Read every value below as a machine-learned estimate of what the stated method would give, not as a calculation or measurement. Some random noise has been added.

At the surrogate DFT-HSE06 level, the binding energy of the complex for neutral defects (> 0 is attractive) for Ga on Ge's site next to Nb on Ge's site in zinc-blende SiGe (F-43m, an ordered alloy) is 1.5 eV.
We consider interstitial Au at the boundary between Si (110) and a film of HfGa3 (remark: an idealized interface), for which the surrogate DFT-r2SCAN segregation energy (dopant energy at the best interface site minus that inside the semiconductor) is about -3.0 eV.
For the Mg (0001)/B-terminated MgB2 (0001) junction incorporating 0.57 ML of Cl (remark: this method has passed no lab check, and failed one on pairs that react), the surrogate r²SCAN+rVV10 relaxed separation energy per unit area is 2.9 J/m².
We report the surrogate DFT-HSE06 binding energy (positive if they attract) (between neutral defects) for the As_Se–S_Se center in 2H-WSe2 as 0.3 eV.
Density functional theory with surrogate DFT-HSE06 puts the binding energy (positive if they attract) (between neutral defects) for interstitial Au next to interstitial B in wurtzite ZnO (P63mc) at 1.48 eV.
In the case of the complex formed by the iron interstitial and the vanadium interstitial in c-boron nitride, the pairing energy for neutral defects (energy cost of separating the pair) from surrogate DFT-HSE06 is 2.6 eV.
For Au (001) on ZnF2 (110) with B impurities at 7.7e14 cm⁻² where the two meet (remark: not checked against measurements), the surrogate DFT-r2SCAN relaxed adhesion energy (work per area to split the interface, minimized over which surface keeps the impurity) is 0.2 J/m².
For a system consisting of Li (110) on HfC (110) with a sheet density of 1.0e15 H atoms per cm² where the two meet (remark: this method has passed no lab check, and failed one on pairs that react), the surrogate r²SCAN+rVV10 relaxed film-substrate work of separation is 2.2 J/m².
With the surrogate DFT-HSE06 functional, the association energy (neutral pair from neutral constituents, energy cost of separating the pair) for an Al–Cu defect pair (Al$_\text{B}$–Cu$_\text{i}$) in cubic BAs works out to 0.5 eV.
The entry for cobalt substituting for scandium complexed with phosphorus substituting for oxygen in C-type O3Sc2 records the surrogate DFT-HSE06 E_bind (isolated defects minus complex) for neutral pair from neutral constituents as 1.7 eV.
In the case of a Sc–Nb defect pair (Sc_i–Nb_i) in zinc-blende SiGe (#216, an ordered alloy), the association energy (neutral defects, > 0 is attractive) from surrogate DFT-HSE06 is 1.6 eV.
With the surrogate DFT-r2SCAN functional, the bulk-to-interface segregation energy for C substituting for Si at an interface site in the ErSi/Si (110) stack (remark: an idealized interface) works out to about -0.9 eV.
The surrogate DFT-HSE06 pair binding energy (energy of the isolated neutral defects minus that of the neutral pair) for one Ni atom in place of a host Mo atom in the first coordination shell of an added S atom on top of the layer in 1L MoSe2 is about 0.6 eV.
Question: For interstitial Mn at an interface site in the Cr3Ge/Ge (111) stack (remark: an idealized interface), what is the segregation energy (best interface site versus semiconductor bulk, negative values favour pile-up) in surrogate DFT-r2SCAN? Answer: -3.6 eV.
For a system consisting of In on Ge's site next to Ru on Ge's site in zinc-blende SiGe (F-43m, an ordered alloy), the surrogate DFT-HSE06 association energy for neutral defects (energy cost of separating the pair) is 0.3 eV.
For an interface holding a sheet density of 2.3e14 H atoms per cm² between W (110) and HfC (001) (remark: not checked against measurements), the relaxed separation work at the surrogate DFT-r2SCAN level of theory is 3.0 J/m².
Applied to the Sb_Si substitutional defect placed at the Sc-on-SiGe (001) interface (remark: an idealized interface), surrogate DFT-r2SCAN gives the segregation energy per atom (most stable interface position minus a position inside the semiconductor) as -0.4 eV.
For reference, the surrogate DFT-r2SCAN relaxed film-substrate work of separation for a layer of Hf (0001) on a substrate of Hf-terminated HfB2 (0001) with 6.7e14 atoms/cm² of Si sandwiched between them (remark: not checked against measurements) is 3.9 J/m².
